Machine-learning estimates, not calculations

crystal & system & functional & remark & result \\
\hline
monoclinic HfO2 & As on O's site next to interstitial N & ML-predicted HSE06 & shallow levels aren't counted & thermodynamic -2/-4 level above the valence band 4.02 eV \\
monoclinic ZrO2 & single Ag atom replacing Zr immediately neighbouring one Mn atom in place of a host Zr atom & ML-estimated HSE06 & shallow levels aren't counted & transition level above valence band (-1/-2) 1.77 eV \\